Estimated by a model fitted to DFT

## SnO (space group P4/nmm), Ge migration by the interstitial mechanism, tetragonal, charge 0
surrogate HSE06 results
migration barrier: 0.84 eV

## silicon carbide (space group F-43m), Hf interstitial migration, 3C, q=+2
surrogate r2SCAN results
migration barrier: 1.91 eV

## θ-alumina (space group C2/m), Fe(Al)–Hf(Al) pair
estimated HSE06 results
remark: shallow levels aren't counted
transition level below conduction band (+1/0): 3.39 eV

## monoclinic hafnium oxide, Na(Hf)–Si(Hf) pair
ML-estimated HSE06 results
binding energy (positive if they attract) (Na_Hf(+1) + Si_Hf(0) → Na_Hf–Si_Hf(+1)): 1.44 eV

## gallium nitride (space group P63mc), Au interstitial migration, wurtzite, q=-1
ML-r2SCAN results
migration barrier: 0.72 eV

## monoclinic zirconia (space group P21/c), Na(Zr)–Y(Zr) pair
estimated HSE06 results
binding energy (positive if they attract) (Fermi level at the conduction band's bottom): -0.46 eV

## CdTe (space group F-43m), Mo migration by the vacancy mechanism, zinc-blende, on Cd's site, paired with a vacancy of Cd, charge 0
ML-r2SCAN results
migration barrier: 1.64 eV

## carbon (space group Fd-3m), N(C)–Sc(C) pair
ML-estimated HSE06 results
remark: shallow levels aren't counted
transition level above valence band (-1/-2): 5.15 eV

## zinc sulfide (space group F-43m), Pd interstitial migration, zinc-blende, q=0
ML-estimated r2SCAN results
migration barrier: 0.64 eV

## disilicon dinitride oxide (space group Cmc21), C interstitial migration, orthorhombic, q=0
surrogate HSE06 results
migration barrier: 1.93 eV

## InP (space group F-43m), Te migration by the vacancy mechanism, zinc-blende, on P's site, paired with a vacancy of P, charge +2
ML-predicted r2SCAN results
migration barrier: 2.54 eV

## tetragonal germanium dioxide, C(O)–Ti(Ge) pair
estimated HSE06 results
binding energy (positive if they attract) (between neutral defects): -0.24 eV